# ML estimates for possibly hypothetical materials

compound; symmetry; system; method; remark; result
Ti3Pd5/AlGaN2 (000-1) interface; -; -; ML-r2SCAN with HSE06 band edges; this method failed a lab check; barrier height Φ_Bn 1.80 eV
monoclinic CeZr2CN2; C2/m; -; ML-r2SCAN; -; ΔE_f -1.55 eV/atom
monoclinic SmMoO4Cl; C2/m; neutral molybdenum vacancy defect (v(Mo)), μ_Mo at the Mo-rich limit; ML-r2SCAN; -; E_form 11.86 eV
(010)-oriented triclinic AcTa3Sb3I2F31 surface; P-1; -; ML-r2SCAN; -; surface energy 0.09 J/m²